However they are worded, all statements below give machine-learned estimates of the named method's results, not calculations or measurements. Some random noise has been added.

With the ML-predicted r2SCAN functional, the segregation energy (minimum dopant energy over interface sites minus its energy within the semiconductor) for amorphous Dy0.6Hf0.4O1.7 on SiGe3(001) with an extra Ru atom between lattice sites at the interface (remark: an idealized interface; a learned potential made the glass) works out to about -1.3 eV.
As for an interstitial Li atom at the buried interface of ErBi-covered Si(110) (remark: an idealized interface), the segregation energy (negative when the best interface site is more stable than a site inside the semiconductor) with ML-predicted r2SCAN comes out at about -0.8 eV.
We consider substitutional Bi at the Pt2Ge/Si(001) interface (remark: an idealized interface), for which the ML-predicted r2SCAN interfacial segregation energy (energy at the preferred interface site, taking the semiconductor interior as zero) is -1.8 eV.
Turning to Mg at a site normally held by Si at the junction of NiB and Si(001) (remark: an idealized interface), the ML-predicted r2SCAN dopant segregation energy amounts to about -2.2 eV.
With exchange and correlation described by ML-predicted r2SCAN, the dopant segregation energy (positive if the dopant prefers the semiconductor interior to every interface site) for N on the Si sublattice in the interfacial region of Mo3Si/Si(110) (remark: an idealized interface) is -2.9 eV.
